We used a machine-learned model to estimate what the named method would give for every value below; these are not calculations or measurements. Some random noise has been added.

Modelling a pair made of substitutional Be on the Si site and substitutional Be on the Si site in zinc-blende SiGe (F-43m, an ordered alloy) with estimated HSE06, one finds that the binding energy (positive if they attract) (between neutral defects) is 0.1 eV.
Based on estimated r2SCAN, the best-site segregation energy for interstitial Ta placed at the NiSi-on-Ge(110) interface (remark: an idealized interface) is estimated at -2.9 eV.
The estimated r²SCAN+rVV10 value of the work of adhesion (energy per area to part the interface into relaxed surfaces, leaving the impurity where the energy is lower) for the interface between Os(0001) and PbF2(110) containing a sheet density of 4.1e14 S atoms per cm² (remark: this method failed a lab check: a work of adhesion's change between two substrates) is 0.2 J/m².
We consider the (Tiᵢ–Ti_Si) defect complex in diamond cubic Si, for which the estimated HSE06 binding energy of the complex (neutral pair from neutral constituents, positive if bound) is about 1.9 eV.
Within estimated HSE06, the pairing energy (neutral pair from neutral constituents, positive = bound) for an Ag–S defect pair (Agᵢ–S_O) in monoclinic hafnium(IV) oxide (P2₁/c) comes to about 1.16 eV.
[estimated HSE06] The association energy (positive if bound) for neutral defects for a Cu(Sc)-Va(O) pair in C-type Sc2O3 is about 5.7 eV.
According to estimated HSE06, the E_bind (neutral defects, > 0 is attractive) for a Ta substitutional paired with H at an interstitial site in Si equals 1.42 eV.
For a single W interstitial at the SiGe(110) face beneath a layer of Cd (remark: an idealized interface), the dopant segregation energy expected from estimated r2SCAN is -0.86 eV.
Here the segregation energy (final minus initial energy as the dopant leaves the semiconductor interior for the best interface site) for GdSi2 (ThSi2 type) on Si(110) with Pd at an interstitial site at the interface (remark: an idealized interface) is given by estimated r2SCAN as -2.2 eV.
If you need the binding energy (positive if they attract) (between neutral defects) for C on N's site next to interstitial Fe in wurtzite GaN (P63mc), estimated HSE06 gives 3.1 eV.
Turning to Ba(110) on Zr-terminated ZrB2(0001) with 7.7 O atoms per square nanometre where the two meet (remark: this method has passed no lab check, and failed one on pairs that react), the estimated r²SCAN+rVV10 work of separation (relaxed separated slabs minus the joined interface, per unit area, with the impurity on its preferred side) amounts to 1.6 J/m².
Estimated HSE06 predicts the binding energy of the complex for neutral defects (isolated defects minus complex) for Sn on Zr's site next to interstitial Ni in ZrSiO4 (I41/amd) to be about 1.1 eV.
This section concerns a vanadium substitutional on tungsten adjacent to a carbon interstitial in 2H-tungsten(IV) selenide (P6₃/mmc), whose binding energy Eb (neutral defects, positive if bound) in estimated HSE06 is 0.9 eV.
The entry for the TiAl(101)/TiSi-terminated Ti5Si3(0001) stack with an amount of S equivalent to 3/4 ML between the layers (remark: not checked against measurements) records the estimated r2SCAN relaxed work of separation (impurity left on the energetically preferred surface) as 1.45 J/m².
